Machine-learning estimates, not calculations

{"compound": "wurtzite AlN", "space_group": "P63mc", "system": "Ag atom occupying an Al site next to a Na atom at an interstitial site", "method": "ML-estimated HSE06", "pair binding energy at total charge +1 [eV]": 0.51}
{"compound": "cubic GaP", "system": "S on the P site next to a Ga vacancy", "method": "estimated HSE06", "binding energy when E_F lies at mid-gap [eV]": 1.77}
{"compound": "rock-salt MgO", "system": "nearest-neighbour configuration of the Mg monovacancy and Sn substituting for Mg", "method": "surrogate HSE06", "complex binding energy, Sn_Mg(0) + v_Mg(-2) → Sn_Mg–v_Mg(-2) [eV]": 0.34}
{"compound": "alpha-Al2O3", "system": "substitutional Fe on the Al site as a nearest neighbour of substitutional C on the Al site", "method": "ML-HSE06", "equilibrium binding energy at the valence band's top [eV]": -0.69}